Estimates for ideal, clean interfaces

| Compound | Functional | Remark | Work of separation [J/m²] |
|---|---|---|---|
| I-4 Ni3P(101) on Fm-3m NaCl(110) | surrogate r2SCAN+rVV10 | this method failed a lab check: work of separation | 0.69 |
| Zr-terminated SrZrO3(010) (orthorhombic perovskite type)–Ni(001) interface | surrogate r2SCAN+rVV10 | this method failed a lab check: a work of adhesion's change between two substrates | 1.75 |
| Cr3C2(101)/CuAlSe2(101) | surrogate r2SCAN+rVV10 | this method failed a lab check: work of separation | 1.89 |
| LaRh2(110)/GaO2H(100) | surrogate r2SCAN+rVV10 | this method failed a lab check: work of separation | 1.1 |
| TaTe4(110)/bcc W(110) | surrogate r2SCAN+rVV10 | - | 2.02 |
| TbHg(100)/CaZn2As2(0001) | surrogate r2SCAN+rVV10 | this method failed a lab check: work of separation | 2.02 |
| P4/mmm TaRu(101) on P-6m2 MoC(11-20) | surrogate r2SCAN+rVV10 | - | 4.65 |
| Cu(100)/LiCoO2(10-14) | surrogate r2SCAN+rVV10 | this method failed a lab check: work of separation | 1.6 |
| Cu3NbSe4(100)/tetragonal BaTiO3(100) | surrogate r2SCAN+rVV10 | - | 0.94 |
| FePt(100)/MgS(100) | surrogate r2SCAN+rVV10 | this method failed a lab check: work of separation | 1.47 |
| Fe(100)/KGa3(112) | surrogate r2SCAN+rVV10 | this method failed a lab check: work of separation | 2.28 |
| PrN(100)/YNbO4(010) | surrogate r2SCAN+rVV10 | - | 1.11 |
| HfH2(112)/Nb(100) | surrogate r2SCAN+rVV10 | - | 3.49 |
| PbS(100)/PdSe2(001) | surrogate r2SCAN+rVV10 | - | 0.46 |
| TiSi2(001) [Fddd]/NaYS2(0001) | surrogate r2SCAN+rVV10 | this method failed a lab check: work of separation | 0.35 |
| Sn(110)/Ta2B(101) | surrogate r2SCAN+rVV10 | - | 3.06 |
| Cmce LaOS(111) on Fd-3m Si(100) | surrogate r2SCAN+rVV10 | - | 1.03 |
| TeO2(101) (paratellurite type)–Al3Sc(111) interface | surrogate r2SCAN+rVV10 | this method failed a lab check: a work of adhesion's change between two substrates | 2.15 |
| LiTl(100)/InTe(110) | surrogate r2SCAN+rVV10 | - | 1.17 |
| Bi2Ru2O7(111)/Zr2N2S(0001) | surrogate r2SCAN+rVV10 | this method failed a lab check: work of separation | 2.43 |
| K(111)/KPrO2(0001) | surrogate r2SCAN+rVV10 | this method failed a lab check: work of separation | 0.29 |
| P6/mmm LaZn5(0001) on P63/mmc AlTi4N3(0001) | surrogate r2SCAN+rVV10 | - | 3.88 |
| ZrRu(111)/WSi2(110) | surrogate r2SCAN+rVV10 | - | 4.85 |
| LaRu2(110)/CoB(210) | surrogate r2SCAN+rVV10 | - | 3.91 |